Estimates, from a fitted model

# ML-estimated isotropic shear modulus [gigapascals]; ML-estimated energy of formation [eV atom⁻¹]
Sc$_{0.96}$Mg$_{0.04}$N$_{0.96}$ (space group Fm$\bar{3}$m): 160 -2.1
Nd3Si3BO12: 64 -3.5